# Surrogate-model predictions for real and hypothetical materials

1. SrYCo2B2Ir8 [P6/mmm, No. 191], (11-22) surface: ML-r2SCAN meta-GGA surface energy σ 2.11 J/m²
2. Y2ZnGa [P4/mmm, No. 123], (112) surface: ML-r2SCAN meta-GGA surface energy σ 1.22 J/m²
3. La4Ti [I4/mmm, No. 139], (105) surface: ML-r²SCAN+rVV10 surface energy σ 0.93 J/m²
4. Sr2BiScO6 [P21/c, No. 14], (11-3) surface: ML-r2SCAN meta-GGA surface energy σ 1.24 J/m²
5. Sr2Ti3Cu9As7 [P-6, No. 174], (10-10) surface: ML-r2SCAN meta-GGA surface energy σ 0.91 J/m²
6. Ce2Co12As7 [P-6, No. 174], (10-10) surface: ML-r2SCAN meta-GGA surface energy σ 1.37 J/m²
7. Mg2VSi2As3Pd10 [P31m], (0001) surface: ML-r²SCAN+rVV10 surface energy σ 1.28 J/m²
8. Lu2Se12Ge7 [P-6, No. 174], (11-20) surface: ML-r2SCAN meta-GGA surface energy σ 0.25 J/m²